Zr8(HTe)(OH)15 (space group R-3m)
functional: ML-r2SCAN+rVV10
shear modulus: 31.5 GPa